Machine-learning estimates, not calculations

According to ML-r²SCAN+rVV10, P-3m1 Sc2C(0001) on Pnnm InS(010) (remark: this method failed a lab check: work of separation) has a work of separation of 3.3 J/m².
According to ML-r²SCAN+rVV10, P63/mmc Be(10-11) on Fm-3m Rh(110) has a work of separation of 5.24 J/m².
At the ML-r²SCAN+rVV10 level, a LiRhO<sub>2</sub> (10-14) (R-3m)/tellurium (10-10) (P3<sub>1</sub>21) stack shows a work of separation of 0.99 J/m².
At the ML-r²SCAN+rVV10 level, a Sr<sub>2</sub>Nb<sub>5</sub>O<sub>9</sub> (001) (P4/mmm)/cobalt aluminate (100) (Fd-3m) stack (remark: this method failed a lab check: work of separation) shows a work of separation of 2.54 J/m².
According to ML-r²SCAN+rVV10, a silver (001) coating on TaN-terminated ditantalum nitride (−12−11) (ε-Fe2N structure) (remark: this method has passed no lab check, and failed one on pairs that react) has a work of separation of 2.68 J/m².
At the ML-r²SCAN+rVV10 level, C2/m TaAs2(10-1) on P-62m TaN(10-10) shows a work of separation of 2.34 J/m².
According to ML-r²SCAN+rVV10, a nickel (111) coating on strontium oxide (110) (rock salt structure) (remark: this method failed a lab check: a work of adhesion's change between two substrates) has a work of separation of 1.68 J/m².
According to ML-r²SCAN+rVV10, a rubidium chloride (100) (Fm-3m)/AgLaOS (001) (P4/nmm) stack has a work of separation of 0.59 J/m².
According to ML-r²SCAN+rVV10, an indium monosulfide (100) (Pnnm)/silver zinc tin sulfide (001) (I-42m) stack has a work of separation of 0.33 J/m².
According to ML-r²SCAN+rVV10, a MnPd (110) (P4/mmm)/thorium mononitride (100) (Fm-3m) stack has a work of separation of 2.2 J/m².
At the ML-r²SCAN+rVV10 level, a V<sub>2</sub>GaC (0001) (P6<sub>3</sub>/mmc)/NiMnSb (100) (F-43m) stack shows a work of separation of 4 J/m².
According to ML-r²SCAN+rVV10, a LaNi<sub>2</sub> (100) (Fd-3m)/Mo<sub>5</sub>Ge<sub>3</sub> (100) (I4/mcm) stack has a work of separation of 2.56 J/m².
At the ML-r²SCAN+rVV10 level, Pnma NiSi(001) on I-42d CuBSe2(103) (remark: this method failed a lab check: work of separation) shows a work of separation of 1.46 J/m².
At the ML-r²SCAN+rVV10 level, an Ir<sub>2</sub>Si (001) (Pnma)/copper aluminum diselenide (110) (I-42d) stack (remark: this method failed a lab check: work of separation) shows a work of separation of 1.98 J/m².
According to ML-r²SCAN+rVV10, P63mc ZnS(0001)B on R-3m CdCl2(0001) has a work of separation of 0.23 J/m².
At the ML-r²SCAN+rVV10 level, Li(110) on W5Si3(101) (W5Si3 structure) (remark: this method has passed no lab check, and failed one on pairs that react) shows a work of separation of 2.31 J/m².